1. In₂Ag₂Sr₃O₅S₂ (I4/mmm, tetragonal): ML-r2SCAN shifted to the HSE06 gap nc(589 nm) 2.38